Surrogate-model predictions

crystal & case & theory & remark & E(4+/3+) - E_VBM [eV] \\
\hline
cubic ceria & iron-fluorine pair (Feᵢ–F_O) & estimated hybrid DFT (HSE06) & shallow levels aren't counted & 1.43 \\